Estimates, from a fitted model

Columns: ML-estimated shear modulus [GPa]; ML-estimated formation enthalpy [eV/atom]; ML-estimated bulk modulus B [GPa]; ML-estimated thermal conductivity [W/(cm K)]
In3 Si1 | 11.6, 0.01, 50, 0.42
Ge4 Nb3 Ni4 (Immm, #71) | 79, -0.49, 181, 0.072
Cs3Sr3GaP4 | 13.2, -0.87, 27.0, 0.009
Ag1 S5 Tl1 | 10.2, -0.12, 21.4, 0.0061
Mg2CO4 | 64, -2.56, 110, 0.059
B14 Ba6 Fe4 O33 | 31.8, -2.73, 70, 0.030
KLiMgBrF9 | 14.1, -2.33, 23.0, 0.011
As1 Si6 (R3̄m, #166) | 58, -0.06, 81, 0.17
WSe0.18S1.82 | 43.7, -0.87, 60, 0.54
Nd₀.₈Pr₀.₂ | 16.2, -0.06, 32.0, 0.10
Fe₀.₁₁Ni₀.₈₉ | 86, -0.07, 188, 1.1
Fe2SiH2N5 | 46.9, -0.32, 101, 0.14
Co3P | 74, -0.40, 196, 0.036
Al3 Se4 | 20.0, -1.14, 37.4, 0.020
CaMn2 | 32.7, 0.02, 59, 0.049
Pr3 Pt1 (Pm3̄m, #221) | 15.5, -0.65, 48.6, 0.044
Mn₂.₄₃Fe₀.₄₇Pb₀.₀₀₆Ca₀.₁₁₄Al₁.₉₈Si₃O₁₂ | 97, -2.93, 178, 0.042
Sb5 Y2 | 28.6, -0.73, 57, 0.11
HfMnCo | 73, -0.35, 152, 0.12
La6Si | 16.7, -0.29, 31.8, 0.038
C1 Fe2 N1 | 97, -0.04, 213, 0.15
RbTa9Be6 | 79, -0.03, 136, 0.19
Cd2 Sn1 (Fm3̄m, #225) | 15.7, -0.01, 45.6, 0.38
As5 Ga3 Sr3 | 30.1, -0.87, 51, 0.018
Sr₂H₀.₇NF₀.₃ | 30.3, -1.10, 51, 0.018
Pr3Si2 | 32.9, -0.75, 60, 0.021
Ru0.8Fe0.2 | 161, 0.04, 283, 0.50
Co1 F10 Zn4 | 39.4, -2.58, 105, 0.030
Ni2 Ti1 Tl2 Zn1 | 43.4, -0.15, 108, 0.11
Bi2 O6 Se1 (C2/c, #15) | 39.7, -1.11, 95, 0.015
V₁.₂₉Mn₀.₇₁Al₂₀.₂ | 48.0, -0.13, 90, 0.19
Cu₀.₀₅Ag₀.₉₅ | 31.7, 0.02, 106, 3.6